Machine-learning estimates, not calculations

Formula; Space group; Case; Functional; Remark; Result
In2O3; Ia-3; Ti migration by the interstitial mechanism, bixbyite, charge +2; estimated HSE06; -; migration barrier 1.52 eV
diamond-cubic Ge; Fd-3m; Se_{Ge}–Se_{Ge} pair; ML-predicted HSE06; shallow levels aren't counted; double donor level (1+/2+) above Ev 0.46 eV
zincblende GaP; -; gallium-vacancy-assisted migration of gallium-site lanthanum, q = -3; ML-estimated HSE06; -; migration barrier 2.47 eV
C; Fd-3m; interstitial Co next to interstitial Fe; ML-predicted HSE06; -; pair binding energy for (Co_{i}–Fe_{i})^{1+} from Co_{i}^{1+} + Fe_{i}^{0} (positive = bound) 1.1 eV
Si; Fd-3m; Zn migration by the vacancy mechanism, diamond-cubic, on Si's site, paired with a vacancy of Si, charge +2; surrogate HSE06; -; migration barrier 1.4 eV
wurtzite GaN; -; Hf_{Ga}–Re_{Ga} pair; ML-predicted HSE06; -; pair binding energy for (Hf_{Ga}–Re_{Ga})^{1+} from Hf_{Ga}^{1+} + Re_{Ga}^{0} (positive = bound) 0.32 eV
β-Si3N4; P63/m; Br_{N}–V_{N} pair; ML-HSE06; shallow levels aren't counted; triple acceptor level (3−/2−) above Ev 5.52 eV
CaF2; Fm-3m; Si migration by the vacancy mechanism, fluorite-type, on Ca's site, paired with a vacancy of Ca, charge 0; estimated r²SCAN; -; migration barrier 2.07 eV
baddeleyite (ZrO2); -; W_{Zr}–F_{i} pair; surrogate HSE06; -; pair binding energy for (W_{Zr}–F_{i})^{1+} from W_{Zr}^{2+} + F_{i}^{1-} (positive = bound) 0.63 eV
HfO2; Pca21; C on O's site next to Lu on Hf's site; ML-predicted HSE06; -; pair binding energy for (C_{O}–Lu_{Hf})^{2-} from C_{O}^{1-} + Lu_{Hf}^{1-} (positive = bound) -0.26 eV
InGaZnO4; P2/m; W_{In}–Be_{i} pair, compositionally ordered alloy; surrogate HSE06; shallow levels aren't counted; double donor level (1+/2+) above Ev 2.92 eV
h-BN; P63/mmc; Hf on B's site next to interstitial O; surrogate HSE06; shallow levels aren't counted; transition level (1−/1+) above Ev 2.03 eV
θ-Al2O3; -; diffusion of interstitial selenium, q = -2; surrogate r²SCAN; -; migration barrier 1.27 eV
3C-SiC; -; Bi_{C}–Cr_{C} pair; ML-predicted HSE06; -; pair binding energy for (Bi_{C}–Cr_{C})^{3+} from Bi_{C}^{1+} + Cr_{C}^{2+} (positive = bound) -0.49 eV
cubic BAs; F-43m; Fe_{B}–Ta_{B} pair; ML-estimated HSE06; -; pair binding energy for Fermi energy at the valence band edge (positive = bound) -0.32 eV
A-type La2O3; -; Co_{i}–Cu_{i} pair; ML-HSE06; -; pair binding energy for (Co_{i}–Cu_{i})^{2-} from Co_{i}^{1-} + Cu_{i}^{1-} (positive = bound) 0.43 eV